Surrogate-model predictions

| Crystal | System | Method | Result |
|---|---|---|---|
| wurtzite BeO | first-neighbour pair formed by one H atom in an interstitial position and Hf occupying one Be site | estimated HSE06 | defect-pair binding energy for Hf_Be(+2) + H_i(-1) → Hf_Be–H_i(+1) 3.31 eV |
| rhombohedral perovskite LaAlO3 | In replacing a La atom next to Lu substituting for Al | ML-predicted HSE06 | binding energy (positive if they attract) (between neutral defects) 0.32 eV |